Estimated by a model fitted to DFT

## alpha-quartz GeO2 (P3121), Mg on Ge's site next to P on O's site
ML-predicted HSE06 results
binding energy for Mg<sub>Ge</sub> (q = 0) + P<sub>O</sub> (q = +3) -> (Mg<sub>Ge</sub>-P<sub>O</sub>) (q = +3) (isolated defects minus complex): 6.77 eV

## GaAs (gallium(III) arsenide), defect pair of a Te substitutional on As and a Nb substitutional on Ga
ML-HSE06 results
binding energy for Nb<sub>Ga</sub> (q = +1) + Te<sub>As</sub> (q = +1) -> (Nb<sub>Ga</sub>-Te<sub>As</sub>) (q = +2) (isolated defects minus complex): -0.21 eV

## monoclinic HfO2 (P21/c), In on Hf's site next to interstitial N
ML-estimated HSE06 results
binding energy for In<sub>Hf</sub> (q = -1) + N<sub>i</sub> (q = -1) -> (In<sub>Hf</sub>-N<sub>i</sub>) (q = -2) (isolated defects minus complex): -0.11 eV

## InP (indium(III) phosphide), defect pair of P on the In site and a Ga substitutional on P
ML-predicted HSE06 results
binding energy for Ga<sub>P</sub> (q = -1) + P<sub>In</sub> (q = +1) -> (Ga<sub>P</sub>-P<sub>In</sub>) (q = 0) (isolated defects minus complex): 2.19 eV